Predictions of a model fitted to DFT

1. stack with a mixed oxide of boron (50%) and scandium (50%) between amorphous SiO$_2$ and amorphous HfO$_2$: ML-r2SCAN (remark: a learned potential made the glass; this method failed a lab check; the HfO2 is largely crystalline) threshold shift -0.173 V
2. stack with a mixed oxide of barium (75%) and tellurium (25%) between amorphous SiO$_2$ and amorphous HfO$_2$: ML-r2SCAN (remark: a learned potential made the glass; this method failed a lab check; the HfO2 is largely crystalline) threshold shift -1.191 V
3. a-SiO$_2$/AgO_x/a-HfO$_2$: ML-r2SCAN (remark: a learned potential made the glass; this method failed a lab check; the HfO2 is largely crystalline) threshold shift -0.945 V
4. stack with a mixed oxide of germanium (75%) and actinium (25%) between amorphous SiO$_2$ and amorphous HfO$_2$: ML-r2SCAN (remark: a learned potential made the glass; this method failed a lab check; the HfO2 is largely crystalline) threshold shift -0.255 V